Surrogate-model predictions for possibly hypothetical materials (not first-principles results)

Crystal	Symmetry	Case	Method	Surface energy [J/m2]
orthorhombic Sc₃Ga₂S	Immm, No. 71	(010) surface	ML-DFT (r2SCAN)	0.88
triclinic Ba₂₇Be₆Ga₂S₃₅	P1, No. 1	(010) surface	ML-DFT (r2SCAN)	0.50